* HfN (100)–monolayer InSe interface: ML-r2SCAN+rVV10 energy per unit area to separate the interface into unrelaxed slabs 2.21 J/m²
* Cd (0001)–monolayer ZrSe2 interface: ML-r2SCAN+rVV10 energy per unit area to separate the interface into unrelaxed slabs 0.58 J/m²
* monolayer SnS on Mo(100): ML-r2SCAN+rVV10 energy per unit area to separate the interface into unrelaxed slabs 4.57 J/m²
* Pb (111)–monolayer Bi2Te3 interface: ML-r2SCAN+rVV10 energy per unit area to separate the interface into unrelaxed slabs 0.43 J/m²
* Ta (110)–monolayer Sb2Te3 interface: ML-r2SCAN+rVV10 energy per unit area to separate the interface into unrelaxed slabs 4.02 J/m²
* W (100)–monolayer PbI2 interface: ML-r2SCAN+rVV10 energy per unit area to separate the interface into unrelaxed slabs 2.56 J/m²
* Cu (100)–monolayer arsenene interface: ML-r2SCAN+rVV10 energy per unit area to separate the interface into unrelaxed slabs 1.23 J/m²
* PdTe2–monolayer Bi2Te3 interface: ML-r2SCAN+rVV10 energy per unit area to separate the interface into unrelaxed slabs 0.30 J/m²
* monolayer MoSi2N4 on TiS2: ML-r2SCAN+rVV10 energy per unit area to separate the interface into unrelaxed slabs 0.29 J/m²
* ZrSiTe–monolayer PbI2 interface: ML-r2SCAN+rVV10 energy per unit area to separate the interface into unrelaxed slabs 0.19 J/m²
* Zn (0001)–monolayer ZrSe2 interface: ML-r2SCAN+rVV10 energy per unit area to separate the interface into unrelaxed slabs 0.56 J/m²
* CoSi2 (111)–monolayer PdS2 interface: ML-r2SCAN+rVV10 energy per unit area to separate the interface into unrelaxed slabs 1.14 J/m²
* IrTe2–monolayer TiS3 interface: ML-r2SCAN+rVV10 energy per unit area to separate the interface into unrelaxed slabs 0.33 J/m²
* Mo (100)–monolayer MoSi2N4 interface: ML-r2SCAN+rVV10 energy per unit area to separate the interface into unrelaxed slabs 1.06 J/m²
* 1T-TaS2–monolayer SnS interface: ML-r2SCAN+rVV10 energy per unit area to separate the interface into unrelaxed slabs 0.38 J/m²
* 1T-TaSe2–monolayer BiOBr interface: ML-r2SCAN+rVV10 energy per unit area to separate the interface into unrelaxed slabs 0.23 J/m²